Estimates for ideal, clean interfaces

orthorhombic RuB2 (001) on rhombohedral MoS2 (0001)
functional: ML-estimated r²SCAN+rVV10
remark: this method failed a lab check: work of separation
work of separation (WoS): 1.54 J/m²

rhombohedral PdCoO2 (0001) on hexagonal Li3P (0001)
functional: ML-estimated r²SCAN+rVV10
remark: this method failed a lab check: work of separation
work of separation (WoS): 2.61 J/m²

I4/mmm VNi3(112) on Pm-3m NiAl(110)
functional: ML-estimated r²SCAN+rVV10
work of separation (WoS): 4.17 J/m²

tetragonal PdHg (101) on rhombohedral CaPdF6 (11-20)
functional: ML-estimated r²SCAN+rVV10
remark: this method failed a lab check: work of separation
work of separation (WoS): 0.98 J/m²